Estimated by a model fitted to DFT

According to ML-predicted HSE06, the Au-Co pair (Au_Si–Co_i) in Si has a binding energy (positive if they attract) (Au_Si(-1) + Co_i(0) → Au_Si–Co_i(-1)) of 1.36 eV.

At the ML-estimated HSE06 level, the Li-O pair (Li_i–O_i) in monoclinic Ga2O3 shows a binding energy (positive if they attract) (Li_i(+1) + O_i(+1) → Li_i–O_i(+2)) of -0.18 eV.

According to estimated HSE06, the P-Ta pair (P_Si–Ta_Si) in β-Si3N4 has a binding energy (positive if they attract) (Fermi level at the valence band's top) of -0.4 eV.

At the ML-estimated HSE06 level, the S-Li pair (S_O–Li_i) in bixbyite In2O3 (#206) shows a binding energy (positive if they attract) (between neutral defects) of 0.06 eV.